Formula & Space group & Case & Theory & Remark & Result \\
\hline
C10H17BN4O5 & P21 & - & ML-r²SCAN+rVV10 & - & mean electron effective mass 9.2 m_e \\
R-3m SrCN2(01-12) on I4/mmm La2O2Te(103) & - & - & ML-r²SCAN+rVV10 with HSE06 band edges & - & valence offset (film less substrate) -1.67 eV \\
Mg2La on ZnO(0001) & - & - & ML-r2SCAN & - & interface energy -6.99 J/m² \\
NiTa3(105) surface & P4/mmm & - & ML-r2SCAN & - & work function 4.58 eV \\
BH10C7O3 & P-1 & (001) surface & ML-r²SCAN+rVV10 & - & surface energy 0.11 J/m2 \\
Ho3ZrB10Os & Cmcm & B vacancy (V_{B}) diffusion, path: the easiest & ML-r²SCAN on a learned potential's paths & - & migration barrier 2.42 eV \\
AgGaSnSe4 & I-4 & Ag vacancy, in the growth that favours it most & ML-r²SCAN with HSE06 band edges & further charges may be stable & formation energy with Fermi level in mid gap 0.33 eV \\
VZn3 on AlGaN2(0001) & - & - & ML-r2SCAN & - & interface energy 1.15 J/m² \\
Ag & - & dilute Pd dopant & ML-r2SCAN & - & heat of solution from its element -0.22 eV \\
Li6Pt2Al & R-3m & (21-31) surface & ML-r2SCAN & - & work function 2.99 eV \\
Ti3Mn2CO12 & Cmmm & - & ML-r²SCAN+U & without LO-TO splitting & highest zone-center phonon frequency 1278 cm-1 \\
Ga2Ca3As4(110) surface & C2/c & from the bulk band edges & ML-HSE06 & - & ionization energy 3.75 eV \\